Neural-network predictions

Calculations on tetragonal cesium potassium copper bromide (Cs₂KCu₂Br₆) (P4/mmm, #123) with ML-r2SCAN+rVV10 yield a plasma frequency of 1.37 eV.
With ML-HSE06, we obtain for monoclinic yttrium titanium tantalum oxide(001) (P2₁/c, #14) (from the bulk band edges) an ionization energy of 8.23 eV.
With ML-r2SCAN+U, we obtain for Mn2O(SO4) (C2/m) a bulk modulus of 68 GPa.
With ML-r2SCAN, we obtain for the (130) surface of Te3NiIn2 (C2/c) a work function of 4.62 eV.
Calculations on a (110) slab of tetragonal tantalum nitride (Ta₄N₅) (I4/m, #87) with ML-BEEF-vdW, on RPBE's structures yield an adsorption energy of O by BEEF-vdW of -1.32 eV.
Calculations on cubic vanadium-gallium (Pm3̄n, #223) with ML-r2SCAN yield a plasma frequency of 2.38 eV.
Calculations on melt-quenched amorphous In₀.₅Ga₀.₃₂W₀.₁₈O₁.₇₇ with ML-r2SCAN+rVV10 (remark: a learned potential made the glass) yield a formation energy of -1.96 eV/atom.
With ML-r2SCAN, we obtain for a (100) slab of monoclinic indium nitride (InN₅) (P2₁/m, #11) a surface energy of 0.14 J/m².
Calculations on melt-quenched amorphous Ge₂₉S₄₆Sb₁₅Te₁₀ with ML-r2SCAN+rVV10 (remark: a learned potential made the glass) yield a density of 4.04 g/cm³.
Calculations on monoclinic GaTaBr₆Cl₂ (C2, #5) with ML-r2SCAN yield a formation energy of -1.13 eV per atom.
With ML-r2SCAN, we obtain for a dilute Mo solute in face-centered cubic metallic rhodium a heat of solution from its element of -1.04 eV.
With ML-r2SCAN, we obtain for the Rh(Li) alloy at 550 K a free energy of segregation to grain boundaries of -0.28 eV.
Calculations on CsKLiAs (P21/m) with ML-r2SCAN+rVV10 yield an electron effective mass of 0.235 electron masses.
With ML-HSE06, we obtain for TlInCr2O8·2H2O (C2/m) an electronic permittivity of 3.42.
Calculations on Pb3As2O8 (C2) with ML-HSE06 yield an estimated band gap of 4.26 eV.
Calculations on monoclinic potassium tin telluride (K₂SnTe₃) (C2/m, #12) with ML-HSE06 yield an estimated band gap of 1.32 eV.